A fitted model's guesses for possibly hypothetical materials.

formula; theory; remark; gravimetric density [g/cm^3]
melt-quenched amorphous Zr0.71Al0.21B0.08O1.86; ML-r2SCAN+rVV10; a learned potential made the glass; 4.9